Surrogate-model predictions

Crystal  Space group  System  Functional  Remark  Result
MgO  Fm-3m  0 state of Ge on the Mg site paired with a Mg vacancy, rock-salt  ML-predicted r2SCAN  -  rate-limiting migration barrier 2.57 eV
Al  Fm-3m  Al-site La with an adjacent Al vacancy, fcc  ML-r2SCAN  -  migration barrier 1.63 eV
polar orthorhombic HfO2  -  La occupying one Hf site and P substituting for Hf side by side  surrogate HSE06  shallow levels aren't counted  charge transition level (0/-2) below the conduction band minimum 1.64 eV
LaAlO3  R-3c  +2 state of mobile interstitial Ta, rhombohedral  ML-estimated HSE06  -  migration barrier 1.9 eV